Values estimated by a neural network for real and hypothetical materials (not first-principles results):

| Crystal | Space group | Method | Result |
|---|---|---|---|
| GdSbMn2Si2O2 | P4mm | ML-r2SCAN | plasma energy ħω_p 1.98 eV |
| NiSbY | P4/nmm | ML-r2SCAN | plasma energy ħω_p 2.31 eV |
| Mn₃Zr₅ | P6₃/mcm | ML-r2SCAN | plasma energy ħω_p 2.07 eV |
| Pd8Al2Ga | I4/m | ML-r2SCAN | plasma energy ħω_p 4.78 eV |
| Fe₄P₄Ti₅ | I4/m | ML-r2SCAN | plasma energy ħω_p 2.15 eV |
| Al3Zn2Si3Ag8Au18 | R3m | ML-r2SCAN | plasma energy ħω_p 5.06 eV |
| BaBi₁₂Pt₂Zn₃ | C2/m | ML-r2SCAN+rVV10 | plasma energy ħω_p 3.29 eV |
| AgFe₄Ti₃ | P4/mmm | ML-r2SCAN | plasma energy ħω_p 3.90 eV |
| Pd5Sn2GeB2 | P4/mbm | ML-r2SCAN | plasma energy ħω_p 4.59 eV |
| AlAuEr | P-62m | ML-r2SCAN | plasma energy ħω_p 3.84 eV |
| IrNb₄Ta₅ | P4/mmm | ML-r2SCAN | plasma energy ħω_p 6.12 eV |
| Y3LiN | Cmcm | ML-r2SCAN | Drude plasma frequency calculated with r2SCAN 2.10 eV |